Compound, Space group, Case, Theory, Remark, Result
calcium hafnium sulfide (Ca₂HfS₄), "Cmmm, No. 65", -, ML-r²SCAN, -, vibrational free energy (200 K) 19.6 meV/atom
Bi₃Cl₄GdO₄, "P4mm, No. 99", -, ML-r²SCAN+U shifted to the HSE06 gap, -, birefringence at 589 nm 0.108
Ba6Pd2S, P21/c, -, ML-r²SCAN, -, lowest plasma frequency 1.09 eV
cesium tantalum mercury antimonide (Cs₂Ta₃Hg₃Sb₇), "Fmmm, No. 69", -, ML-r²SCAN, -, elastic constant (C44) 11.5 GPa
Mg₅OS₄, "I-4m2, No. 119", N substitutional on O, ML-r²SCAN with HSE06 band edges, further charges may be stable, transition level below conduction band (0/-1) 2.57 eV
Cd2HgZn2Se5, I-4m2, -, ML-r²SCAN+rVV10 and r²SCAN, -, largest thickness coupling k2 0.73 %
strontium iron oxide (SrFeO₄), "I4₁/a, No. 88", -, ML-PBEsol+U, -, total infrared intensity 3339 km/mol
AgMnF4, P21/c, -, ML-r²SCAN, -, predicted gap slope with log volume 2.91 eV
zirconium technetium carbide (Zr₄TcC₄), "I4/m, No. 87", -, ML-r²SCAN, -, interband ε2 (2 eV) 17.6
Sc₂Cu₂Pt₃ intermetallic, "Cmcm, No. 63", -, ML-r²SCAN, -, mean interband ε2 from 800 to 2500 nm 38.7
La₄U₁₂Cr₅Fe₁₅ intermetallic, "P6₃/mmc, No. 194", -, ML-r²SCAN, -, largest atomic moment 2.69 μB
La₂Ni₂Ag₃ intermetallic, "C2/m, No. 12", -, ML-r²SCAN, -, sunlight absorbed by an opaque piece 42.3 %